Machine-learning estimates for possibly hypothetical materials (not first-principles results).

| formula | space group | functional | transverse speed of sound [km s⁻¹] |
|---|---|---|---|
| rhombohedral Mg₂Ti₂Rh₃ | R3̄m, no. 166 | ML-r2SCAN | 2.61 |
| Zr4In5Al2 | P2/m | ML-r2SCAN | 2.96 |
| triclinic Li₃NdMn₅IrO₁₃ | P1̄, no. 2 | ML-r2SCAN+U | 3.35 |
| orthorhombic Ba₂MgNi₄As₃ | Amm2, no. 38 | ML-r2SCAN | 2.30 |
| tetragonal V₂Sb₃P₁₄O₄₈ | I4̄2d, no. 122 | ML-r2SCAN+U | 3.38 |
| orthorhombic CuAu₂Hg₂ | Cmmm, no. 65 | ML-r2SCAN | 0.975 |
| rhombohedral MgMnSe₂ | R3m, no. 160 | ML-r2SCAN+rVV10 | 2.00 |
| garnet-type Ca₃Ga₂Ge₃O₁₂ | - | ML-r2SCAN | 4.06 |
| monoclinic Sr₃Sc₄In₂ | C2/m, no. 12 | ML-r2SCAN | 2.25 |
| tetragonal Mg₃Zn₁₂Ag₄Sn₉ | I4/mmm, no. 139 | ML-r2SCAN | 1.48 |
| monoclinic Ba₂In₂Si₄Ru₂Rh | C2/m, no. 12 | ML-r2SCAN | 2.54 |
| hexagonal RaSn₂ | P6₃/mmc, no. 194 | ML-r2SCAN | 1.70 |